Approximate values: calculated results with some random noise added.

For As substituting for P at the In₀.₅Al₀.₅P/In₀.₅Ga₀.₅P(001) heterointerface (0.78×10¹⁴ atoms/cm²), the shift of the band offsets (In0.5Al0.5P less In0.5Ga0.5P) expected from approximate DFT-r2SCAN is 0.02 eV.
What does approximate DFT-r2SCAN give for the top of the highest hop in which the guest moves of diffusion of the N_O-V_O complex in LiTaO₃ (lithium tantalate) (R3c, rhombohedral, rhombohedral, singly positive)? about 2.26 eV.
Approximate DFT-HSE06 puts the migration barrier (within the (0 0 1) plane) for Fe interstitial migration in SiC (silicon carbide) (P6₃mc, hexagonal, 4H, net charge 0, unpaired electrons: 2) at about 1.8 eV.
Going by approximate DFT-r2SCAN, the segregation energy (from the interior of Ge) for Be incorporated on Ge or Si sites at the boundary between the Ge layer and the underlying Si(111) (1.95×10¹⁴ atoms/cm²) should be about 0.19 eV.
Note on interstitial H next to interstitial H in cubic Y2O3 (Ia-3): binding energy (positive if they attract) (Fermi level at the conduction band's bottom) with approximate DFT-HSE06 is about -0.05 eV.
Method: approximate HSE06 + SOC; property: hole barrier from the first layer into the second; structure: AlP₁₋ₓSbₓ (x = 0.125)/GaAs₁₋ₓPₓ (x = 0.625) (substrate: Al₀.₁₂₅Ga₀.₈₇₅P(001)); value: -0.03 eV.
The approximate LDA (VASP, on a learned potential's structure, mesh ang: 32) data give the segregation energy per defect for the Mo Σ11(332) grain boundary with C at interstitial site 1 as -2.75 eV.
If you need the transition level above valence band (0/-1) for a complex of a Ca atom occupying a Hf lattice site and an In atom occupying a Hf lattice site in monoclinic hafnium dioxide (P2₁/c, monoclinic) (remark: the host may rearrange around Ca_Hf–In_Hf(0); the host may rearrange around Ca_Hf–In_Hf(-1)), approximate PBE0 gives 1.54 eV.
